Surrogate-model predictions

CdF2 (110) (fluorite type) with a Pb (001) overlayer by ML-r2SCAN+rVV10 (remark: this method failed a lab check: a work of adhesion's change between two substrates) => separation work 0.6 J/m²
Ru (10-10)/Y2C (0001) interface by ML-r2SCAN+rVV10 => ideal work of separation (W_sep) 3.8 J/m²
SrNb4O6 (001)/TaO2 (110) interface by ML-r2SCAN+rVV10 => ideal work of separation (W_sep) 1.5 J/m²
ZnSnSb2 (110)/PbSb2O6 (10-11) interface by ML-r2SCAN+rVV10 => ideal work of separation (W_sep) 0.9 J/m²
P4/mmm NbRu(110) on Pnma Ni3B(010) by ML-r2SCAN+rVV10 => ideal work of separation (W_sep) 5.2 J/m²
Pd3Te2 (010)/TiSb2 (101) interface by ML-r2SCAN+rVV10 => ideal work of separation (W_sep) 1.9 J/m²
Ba3In2O6 (001)/KI (110) interface by ML-r2SCAN+rVV10 => ideal work of separation (W_sep) 0.3 J/m²
Hf2Si (211)/HoS (100) interface by ML-r2SCAN+rVV10 => ideal work of separation (W_sep) 1.7 J/m²
Ni3S2 (01-12)/Zr3Te (110) interface by ML-r2SCAN+rVV10 => ideal work of separation (W_sep) 4.4 J/m²
Ta5N6 (0001)/bcc W (100) interface by ML-r2SCAN+rVV10 => ideal work of separation (W_sep) 3 J/m²
Fe (111)/RuAl (100) interface by ML-r2SCAN+rVV10 => ideal work of separation (W_sep) 4.7 J/m²
Ta4AlC3 (0001)/CoPt (001) interface by ML-r2SCAN+rVV10 => ideal work of separation (W_sep) 5.7 J/m²
Fm-3m NiSi2(111) on Pm-3m AuZn(111) by ML-r2SCAN+rVV10 => ideal work of separation (W_sep) 2.1 J/m²
Fm-3m ThP(100) on I4/mmm WSi2(001) by ML-r2SCAN+rVV10 => ideal work of separation (W_sep) 2 J/m²
W(110) on Zr-ended CaZrO3(010) (orthorhombic perovskite structure) by ML-r2SCAN+rVV10 (remark: this method failed a lab check: a work of adhesion's change between two substrates) => separation work 2 J/m²
Ti3AlC (100)/PrMg2 (110) interface by ML-r2SCAN+rVV10 => ideal work of separation (W_sep) 2.3 J/m²
YSb (100)/HfPdSn (100) interface by ML-r2SCAN+rVV10 (remark: this method failed a lab check: work of separation) => ideal work of separation (W_sep) 2.3 J/m²
CaTi2O4 (010)/Po (100) interface by ML-r2SCAN+rVV10 => ideal work of separation (W_sep) 1.4 J/m²
P63/mmc Hf2S(0001) on P6/mmm ThIr5(0001) by ML-r2SCAN+rVV10 => ideal work of separation (W_sep) 6.2 J/m²
I4/m Zr5Te4(110) on F-43m ZnS(100) by ML-r2SCAN+rVV10 (remark: this method failed a lab check: work of separation) => ideal work of separation (W_sep) 0.8 J/m²
YGa2 (0001)/HfSe3 (001) interface by ML-r2SCAN+rVV10 (remark: this method failed a lab check: work of separation) => ideal work of separation (W_sep) 2.5 J/m²
GaAs (110)/Ba2CaWO6 (101) interface by ML-r2SCAN+rVV10 => ideal work of separation (W_sep) 0.5 J/m²
Ru (10-10)/BiCuS2 (001) interface by ML-r2SCAN+rVV10 (remark: this method failed a lab check: work of separation) => ideal work of separation (W_sep) 2.3 J/m²
ZrC (100)/AuSn4 (110) interface by ML-r2SCAN+rVV10 => ideal work of separation (W_sep) 1.8 J/m²
Nb5N6 (0001)/LiGa (111) interface by ML-r2SCAN+rVV10 => ideal work of separation (W_sep) 2.7 J/m²
RbN3 (100)/BiI3 (0001) interface by ML-r2SCAN+rVV10 => ideal work of separation (W_sep) 0.2 J/m²
Ta (111)/RbLuS2 (0001) interface by ML-r2SCAN+rVV10 (remark: this method failed a lab check: work of separation) => ideal work of separation (W_sep) 0.3 J/m²
Hf3Si2 (100)/hexagonal CdS (11-20) interface by ML-r2SCAN+rVV10 (remark: this method failed a lab check: work of separation) => ideal work of separation (W_sep) 2.5 J/m²
In(101) on W2C(101) (ζ-Fe2N structure) by ML-r2SCAN+rVV10 (remark: this method has passed no lab check, and failed one on pairs that react) => separation work 2.5 J/m²
RhSi (110) (FeSi type) with a Zr (0001) overlayer by ML-r2SCAN+rVV10 (remark: this method has passed no lab check, and failed one on pairs that react) => separation work 4 J/m²
Mo (110)/NiSi (111) interface by ML-r2SCAN+rVV10 => ideal work of separation (W_sep) 4.5 J/m²
Fm-3m LaSe(100) on Cmcm NiB(010) by ML-r2SCAN+rVV10 => ideal work of separation (W_sep) 2 J/m²